# Learned estimates of DFT results for possibly hypothetical materials

ML-DFT-PBEsol run on ScTaN in P4/nmm, tetragonal, (001) face finished: electron work function = 2.4 eV
ML-DFT-r2SCAN run on Au2Sr6NS in P21/c, monoclinic, (100) face finished: electron work function = 2.6 eV
ML-DFT-PBEsol run on AlSc3C4 in Immm, orthorhombic, (011) face finished: electron work function = 3.2 eV
ML-r2SCAN+rVV10 run on Pt2Ir2Sr3Ba9 in I4mm, tetragonal, (100) face finished: electron work function = 2.5 eV